1. Cs2HgTe2 in Ibam, (010)-oriented surface: ML-r2SCAN+rVV10 ionization potential 3.6 eV
2. Zn3Te2Se in Cc, (010) surface: ML-DFT-r2SCAN ionization potential 5.6 eV
3. Ba2CuMn2F14 in C2/c, (001) surface: ML-r2SCAN+U ionization potential 7.8 eV
4. ZnSc2S4 in Imma, (011)-oriented surface: ML-DFT-r2SCAN ionization potential 5.5 eV